Machine-learning estimates, not calculations

monoclinic HfO2 (P21/c), Ni on Hf's site next to Sr on Hf's site by ML-predicted HSE06 (remark: shallow levels aren't counted) → (4-/5-) defect level below the bottom of the conduction band 0.06 eV